# Estimates from a network trained on simulations for real and hypothetical materials

* rhombohedral F₄GaTl (space group No. 166): ML-r2SCAN static dielectric constant 15
* orthorhombic O₃Sr (space group No. 41): ML-r2SCANh static dielectric constant 9
* orthorhombic ordered Cs₁.₅Li₀.₅AlSiAs₃ (space group No. 72): ML-r2SCAN static dielectric constant 11
* monoclinic Ba₃O₇RaSb₂ (space group No. 4): ML-r2SCAN+U and HSE06 static dielectric constant 17
* Cs2ZnCl4 (space group Pnma): ML-r2SCAN and r2SCAN+rVV10 static dielectric constant 7
* monoclinic BS₃SbSe (space group No. 4): ML-r2SCAN+rVV10 static dielectric constant 11
* Al7Te10 (space group R32): ML-r2SCAN and r2SCAN+rVV10 static dielectric constant 9
* trigonal Ge₃MoO₆ (space group No. 163): ML-r2SCAN+U and HSE06 static dielectric constant 10
* orthorhombic CsO₆VW (space group No. 74): ML-r2SCAN static dielectric constant 89
* orthorhombic Bi₂Fe₃I₄O₄ (space group No. 64): ML-r2SCAN+U+rVV10 and HSE06 static dielectric constant 17
* rhombohedral Mo₂O₉Ra₃ (space group No. 167): ML-HSE06 static dielectric constant 18
* KCr3P3W2O20 (space group P-4m2): ML-r2SCAN+U and HSE06 static dielectric constant 10
* BaMg(CO3)F2 (space group P63/m): ML-r2SCAN static dielectric constant 9
* tetragonal ordered CsLiTe₀.₅Se₀.₅S₄ (space group No. 81): ML-r2SCAN and r2SCAN+rVV10 static dielectric constant 7
* AgSbS2 (space group P21/m): ML-r2SCAN static dielectric constant 39
* orthorhombic Si₂Sr (space group No. 62): ML-r2SCAN static dielectric constant 17